Estimated by a model fitted to DFT

{"compound": "P63/mmc Sc2O2S(0001) on Pbca PdSe2(001)", "method": "ML-estimated r2SCAN+rVV10", "work of separation [J/m²]": 0.35}
{"compound": "film of trigonal Ta2C(01-11) on tetragonal ScVO4(110)", "method": "ML-estimated r2SCAN+rVV10", "remark": "this method failed a lab check: work of separation", "work of separation [J/m²]": 1.94}